Output of a DFT surrogate (not simulated directly).

When a vacancy on the Mg sublattice (V_{Mg}) in K₄Mg₄Cu₃AgTe₈ [P3m1] (in the growth that favours it most) is calculated with ML-r²SCAN with HSE06 band edges (remark: further charges may be stable), the formation energy with the Fermi level at midgap is -0.23 eV. When an Al-on-Si substitution (Al_{Si}) in ordered Ge₀.₂₅Si₀.₇₅O₂ [Cc] (in the growth that favours it most) is calculated with ML-r²SCAN with HSE06 band edges (remark: further charges may be stable), the formation energy with the Fermi level at midgap is 0.69 eV. We ran ML-r²SCAN+rVV10 with HSE06 band edges on a Mg-on-In substitution (Mg_{In}) in Ba₃InSe₄Br [I4/mcm] (in the growth that favours it most) (remark: further charges may be stable) and found that its formation energy with the Fermi level at midgap is -0.16 eV. We ran an ML model of the study of a defect (r²SCAN+rVV10, against HSE06's band edges) on an interstitial H atom (Hᵢ) in HgBe₇Te₈ [F4̄3m] (remark: further charges may be stable) and found that its defect formation energy for a midgap Fermi level, minimized over the allowed atomic chemical potentials is 1.63 eV. We ran ML-r²SCAN with HSE06 band edges on F on O's site in TiSn2O4 [P42/mbc] (in the growth that favours it most) (remark: further charges may be stable) and found that its formation energy with the Fermi level at midgap is 0.21 eV. When a vacancy on the N sublattice (V_{N}) in Ba₂PO₃N [Pnma] (in the growth that favours it most) is calculated with ML-r²SCAN with HSE06 band edges (remark: further charges may be stable), the formation energy with the Fermi level at midgap is 0.95 eV. When a N-on-O substitution (N_{O}) in Cs₃Y(PO₄)₂ [P2₁] (in the growth that favours it most) is calculated with ML-r²SCAN with HSE06 band edges (remark: further charges may be stable), the formation energy with the Fermi level at midgap is 1.81 eV. We ran ML-r²SCAN+rVV10 with HSE06 band edges on an interstitial H atom (Hᵢ) in Cs₂AgAsSe₈ [C2/c] (in the growth that favours it most) (remark: further charges may be stable) and found that its formation energy with the Fermi level at midgap is 1.14 eV. When Au on Se's site in La3CuSnSe7 [P63] (in the growth that favours it most) is calculated with ML-r²SCAN+rVV10 with HSE06 band edges (remark: further charges may be stable), the formation energy with the Fermi level at midgap is 1.55 eV. When F on Se's site in InSe [C2/m] (in the growth that favours it most) is calculated with ML-r²SCAN+rVV10 with HSE06 band edges (remark: further charges may be stable), the formation energy with the Fermi level at midgap is 0.76 eV. We ran ML-r²SCAN+rVV10 with HSE06 band edges on an Al-on-Mg substitution (Al_{Mg}) in KYMg₄Se₆ [P3̄m1] (in the growth that favours it most) (remark: further charges may be stable) and found that its formation energy with the Fermi level at midgap is -0.23 eV. We ran an ML model of the study of a defect (r²SCAN, against HSE06's band edges) on Ta on Nb's site in AgNb2O6 [Pbcn] (remark: further charges may be stable) and found that its defect formation energy for a midgap Fermi level, minimized over the allowed atomic chemical potentials is -0.18 eV. When an Er-on-Ge antisite defect in Er3CuGeS7 [P6_3] (at the allowed chemical potentials that minimize its formation energy) is calculated with ML-r²SCAN+rVV10 with HSE06 band edges (remark: further charges may be stable), the formation energy with the Fermi level at midgap is 1.89 eV. When a Br-on-S substitution (Br_{S}) in Na₃AgHf₂S₆ [C2/m] is calculated with an ML model of the study of a defect (r²SCAN, against HSE06's band edges) (remark: further charges may be stable), the defect formation energy for a midgap Fermi level, minimized over the allowed atomic chemical potentials is 0.95 eV. We ran ML-r²SCAN+rVV10 with HSE06 band edges on Sn on In's site in BiIn2GaS6 [P21/m] (in the growth that favours it most) (remark: further charges may be stable) and found that its formation energy with the Fermi level at midgap is 0.05 eV. When a F-on-O substitution (F_{O}) in Dy₂O₃ [C2/m] (in the growth that favours it most) is calculated with ML-r²SCAN with HSE06 band edges (remark: further charges may be stable), the formation energy with the Fermi level at midgap is -1.46 eV. We ran an ML model of the study of a defect (r²SCAN, against HSE06's band edges) on interstitial Zn in CuInSe2 [I-42d] (remark: further charges may be stable) and found that its defect formation energy for a midgap Fermi level, minimized over the allowed atomic chemical potentials is 1.67 eV. We ran ML-r²SCAN with HSE06 band edges on a vanadium-on-Ta substitution in alumotantite (AlTaO₄) (in the growth that favours it most) (remark: further charges may be stable) and found that its formation energy with the Fermi level at midgap is 1.06 eV. We ran ML-r²SCAN with HSE06 band edges on N on O's site in ZrO2 [Pca21] (in the growth that favours it most) (remark: further charges may be stable) and found that its formation energy with the Fermi level at midgap is 1.57 eV. When an interstitial H atom (Hᵢ) in Zn₃TiO₅ [P6₃/mmc] is calculated with an ML model of the study of a defect (r²SCAN, against HSE06's band edges) (remark: further charges may be stable), the defect formation energy for a midgap Fermi level, minimized over the allowed atomic chemical potentials is -0.06 eV. When an interstitial H atom (Hᵢ) in CuZn₂GaTe₄ [I4̄2m] is calculated with an ML model of the study of a defect (r²SCAN, against HSE06's band edges) (remark: further charges may be stable), the defect formation energy for a midgap Fermi level, minimized over the allowed atomic chemical potentials is 2.01 eV. We ran an ML model of the study of a defect (r²SCAN+rVV10, against HSE06's band edges) on an interstitial H atom (Hᵢ) in Cu₂ZnGeTe₃S [Cm] (remark: further charges may be stable) and found that its defect formation energy for a midgap Fermi level, minimized over the allowed atomic chemical potentials is 1.68 eV. We ran ML-r²SCAN+rVV10 with HSE06 band edges on a Zn-on-As substitution (Zn_{As}) in ordered Mg₀.₅Hg₀.₅SnAs₂ [I4̄] (in the growth that favours it most) (remark: further charges may be stable) and found that its formation energy with the Fermi level at midgap is 1.81 eV. When Ag on Nb's site in AgNbO3 [R3c] (in the growth that favours it most) is calculated with ML-r²SCAN with HSE06 band edges (remark: further charges may be stable), the formation energy with the Fermi level at midgap is 1.56 eV. When O on Sb's site in CdAlSbTe [R3m] (in the growth that favours it most) is calculated with ML-r²SCAN+rVV10 with HSE06 band edges (remark: further charges may be stable), the formation energy with the Fermi level at midgap is 3.29 eV. When an O-on-N substitution (O_{N}) in c-BN (in the growth that favours it most) is calculated with ML-r²SCAN with HSE06 band edges (remark: further charges may be stable), the formation energy with the Fermi level at midgap is 1.41 eV. When O vacancy in Sc2Si3O9 [P-1] (in the growth that favours it most) is calculated with ML-r²SCAN with HSE06 band edges (remark: further charges may be stable), the formation energy with the Fermi level at midgap is 1.10 eV. We ran ML-r²SCAN with HSE06 band edges on Pr on Y's site in SrY2O4 [Pnma] (in the growth that favours it most) (remark: further charges may be stable) and found that its formation energy with the Fermi level at midgap is 0.24 eV. When a F-on-Te substitution (F_{Te}) in RbGa₃Te₄ [Pbam] (in the growth that favours it most) is calculated with ML-r²SCAN+rVV10 with HSE06 band edges (remark: further charges may be stable), the formation energy with the Fermi level at midgap is 1.43 eV. We ran ML-r²SCAN with HSE06 band edges on an interstitial H atom (Hᵢ) in LaAs₅O₁₂ [R3̄m] (in the growth that favours it most) (remark: further charges may be stable) and found that its formation energy with the Fermi level at midgap is 0.92 eV. When an interstitial Ni atom (Niᵢ) in BiP [F4̄3m] is calculated with an ML model of the study of a defect (r²SCAN, against HSE06's band edges) (remark: further charges may be stable), the defect formation energy for a midgap Fermi level, minimized over the allowed atomic chemical potentials is 1.26 eV. We ran an ML model of the study of a defect (r²SCAN, against HSE06's band edges) on Br on O's site in Bi2(SeO3)2(SeO4) [C2/c] (remark: further charges may be stable) and found that its defect formation energy for a midgap Fermi level, minimized over the allowed atomic chemical potentials is 1.85 eV.